formula	symmetry	system	theory	remark	result
InSb3S6	Cmc21	-	ML-r2SCAN+rVV10	-	formation energy per atom -0.4 eV per atom
tetragonal ZrSiSe(001)/monoclinic Y2SiO5(20-1)	-	-	ML-r2SCAN+rVV10 with HSE06 band edges	this method failed a lab check	n-type Schottky barrier height 3.3 eV
Li6NBr3	Ibca	iron substituting for lithium	ML-DD-RSH-CAM	further charges may be stable	ε(0/-) − Ev 5.0 eV
tetragonal AlInAs2(112) [zincblende (110)] deposited on cubic InAs(110)	-	-	ML-r2SCAN+rVV10	this method failed a lab check	separation work 1.4 J m⁻²
Hf8Te4Se9S3	P-3m1	-	ML-HSE06 hybrid DFT	-	predicted E_gap 0.4 eV
aluminum nitride (AlN)	P63mc	zinc substituting for aluminum	ML-r2SCAN meta-GGA	further charges may be stable	ε(0/-) − Ev 1.1 eV
potassium nickel oxide (K2NiO3)	Cmcm	-	ML-r2SCAN meta-GGA	-	G-modulus 22 GPa
monolayer MoSSe (Se side down) on VN(100)	-	-	ML-r2SCAN+rVV10	-	rigid work of separation 0.6 J m⁻²
sodium lead uranium telluride (Na2PbUTe4)	P2/m	neutral lead vacancy, Pb-rich	ML-r2SCAN meta-GGA	-	defect formation enthalpy ΔHf 2.1 eV
δ-MgB2H8	-	-	ML-HSE06 hybrid DFT	-	predicted E_gap 6.9 eV
yttrium palladium germanide (Y3Pd2Ge4)	C2/m	-	ML-r2SCAN meta-GGA	-	bulk modulus B0 99 GPa
manganese in molybdenum at 450 K	-	-	ML-r2SCAN meta-GGA	-	free energy change per solute atom on segregation from the bulk to grain boundaries -0.4 eV
Nb2O5	I-4	-	ML-HSE06 hybrid DFT	-	predicted E_gap 3.8 eV
rhombohedral Ba3P2O8(0001)/rhombohedral Sb2Te3(0001) interface	-	-	ML-r2SCAN+rVV10 with HSE06 band edges	-	band offset VBM(Ba3P2O8) − VBM(Sb2Te3) -1.0 eV
Zn4V6N12Te	I-43m	-	ML-r2SCAN meta-GGA	-	formation energy per atom -0.7 eV per atom
a-La0.8Ti0.09Hf0.06Ba0.05O1.55	-	-	ML-r2SCAN+rVV10	a learned potential made the glass	mass density (ρ) 6.2 g/cm3